Estimated by a model fitted to DFT

When a B1 LaBi(100)/α-GaF₃(101̄4) junction is calculated with ML-estimated r2SCAN+rVV10 (remark: this method failed a lab check: work of separation), the work of separation per unit area is 1.1 J m⁻².

We ran ML-estimated r2SCAN+rVV10 on a tetragonal Sn(100)/orthorhombic PdSi(101) junction and found that its work of separation per unit area is 1.61 J m⁻².

When the Al₃Sc(111)/ZnF₂(110) (rutile type) interface is calculated with ML-estimated r2SCAN+rVV10 (remark: this method failed a lab check: a work of adhesion's change between two substrates), the interface separation energy is 0.97 J m⁻².

When an orthorhombic ScGe(001)/rhombohedral Sb(0001) junction is calculated with ML-estimated r2SCAN+rVV10, the work of separation per unit area is 0.83 J m⁻².

We ran ML-estimated r2SCAN+rVV10 on Pnma Sr3GeO(100) on Cmc21 BaZnF4(010) and found that its work of separation per unit area is 0.76 J m⁻².

When a hexagonal Ti₂GaC(0001)/PuBr3-type DyCl₃(010) junction is calculated with ML-estimated r2SCAN+rVV10 (remark: this method failed a lab check: work of separation), the work of separation per unit area is 1.65 J m⁻².

When a TiO₂(110) (P4₂/mnm)/cubic InSb(110) junction is calculated with ML-estimated r2SCAN+rVV10, the work of separation per unit area is 0.62 J m⁻².

When Pnma Co2Si(001) on F-43m BN(100) is calculated with ML-estimated r2SCAN+rVV10 (remark: this method failed a lab check: work of separation), the work of separation per unit area is 3.99 J m⁻².